Machine-learning estimates, not calculations

ML-estimated HSE06 run on monoclinic HfO2 (P21/c), extra O atom between lattice sites as a nearest neighbour of substitutional Re on the Hf site finished: fixed-charge binding energy for Re_Hf(+1) + O_i(-2) → Re_Hf–O_i(-1) = 0.61 eV
estimated HSE06 run on 4H-SiC, complex of a P_Si substitution and a Cu atom at an interstitial site finished: binding energy of the pair in charge state +2 = -0.42 eV
surrogate HSE06 run on wurtzite GaN, Na_Ga substitution next to P replacing a N atom finished: binding energy for Na_Ga(-2) + P_N(0) → Na_Ga–P_N(-2) = -0.22 eV
surrogate HSE06 run on corundum (Al2O3), P_Al-Sc_Al pair finished: fixed-charge binding energy (q = +2) = 0.27 eV